Formula  Space group  Method  Magnitude of the hydrostatic piezoelectric strain constant [pC/N]
BiCa2InO6  R3  ML-DFT-r2SCAN  3.95
Gd3Ga5ZrO14  P321  ML-DFT-r2SCAN  0.00
HgZn4Te4S  Imm2  ML-r2SCAN+rVV10 and r2SCAN  0.52
Ca2Gd2MgTi3O12  P1  ML-DFT-r2SCAN  14.01
CuVS2  R3m  ML-DFT-r2SCAN  1.48
CaB3O5(OH)  Pna21  ML-DFT-r2SCAN  4.15
NiCd2HgSe4  I-4  ML-r2SCAN+rVV10 and r2SCAN  0.02
Rb2Se2  P-62m  ML-r2SCAN+rVV10 and r2SCAN  0.04